Surrogate-model predictions

1. PtSe2(0001) (P-3m1)/V6C5(0001) (P3112) stack: surrogate r2SCAN+rVV10 work of separation 1.3 J/m^2
2. Co(110) (Fm-3m)/K2PtS2(011) (Immm) stack: surrogate r2SCAN+rVV10 (remark: this method failed a lab check: work of separation) work of separation 1.3 J/m^2
3. KAuO2(010) (Pmmm)/ZnRh2O4(100) (Fd-3m) stack: surrogate r2SCAN+rVV10 work of separation 1.2 J/m^2
4. Mo5Si3(100) (I4/mcm)/BaNiO3(11-20) (P63/mmc) stack: surrogate r2SCAN+rVV10 (remark: this method failed a lab check: work of separation) work of separation 4 J/m^2